# Properties predicted by machine learning for materials that may not exist (not simulated directly)

At the ML-r²SCAN level, the silver rhodium oxide AgRhO2 (P63/mmc) shows a mean lattice thermal conductivity with one isotope of each element at 300 K by the Boltzmann equation in r2SCAN of 65 W/(m K).